Crystal, Space group, System, Functional, Result
Pb₃O₄, "P4₂/mbc, tetragonal", S interstitial, "ML-r2SCAN, against HSE06's band edges", "trap depth of the deepest defect level, relative to the nearest band edge 0.98 eV"
Zn3Cu6SiNi3, C2, -, ML-DFT-r2SCAN, mass density 8.66 g/cm³
SmRh₃C, "Pm-3m, cubic", -, ML-r2SCAN+rVV10, solar absorptance αs (opaque) 48.4 %
GdMgTiN₃, "Pnma, orthorhombic", -, ML-DFT-r2SCAN, mass density 6.13 g/cm³
La₂MgGe₂, "P4/mbm, tetragonal", -, ML-DFT-r2SCAN, net magnetic moment μ 0.001 Bohr magnetons per atom
TlZr₄Te₅, "P6₃/mmc, hexagonal", -, ML-r2SCAN+rVV10, elastic modulus (E) 103 GPa
BeCu₂GeF₁₀, "P-1, triclinic", -, ML-r2SCAN+rVV10, elastic stiffness constant C44 26.5 GPa
AgGaP₂O₇, "P4/mmm, tetragonal", -, ML-DFT-r2SCAN, predicted bandgap volume deformation potential αV -1.86 eV